Estimates, from a fitted model

# ML-estimated rigidity modulus [GPa]; ML-estimated bulk modulus B [GPa]
Os0.9Ru0.1O2 is 108, 293
NaEuP4O12 is 33.4, 62
CdSeBr6 is 7.5, 14.2
Bi0.73Sb1.27Te3 is 19.4, 38.5
Ga0.15Cu2Ge0.85Se3 is 22.3, 49.7
Al0.8Co6.32W0.8448Ge0.0352 is 98, 206
Ca2.99Mg0.01Fe1.99Al0.01Si3O12 is 89, 156
La4Ge3Se6O6 is 28.9, 63
KBaScO3 is 43.2, 81
Sr2YCu3O7 (Pmmm) is 67, 118
HfC0.9283N0.0387 is 197, 247
Nd3GaMo2C2 is 49.1, 113
Ce6Al2Fe3Ge3O21 is 57, 146
Sm2BaAl2O7 is 99, 157
cryolite-type sodium hexafluorogallate is 26.1, 47.3
CeV2Fe10 is 65, 146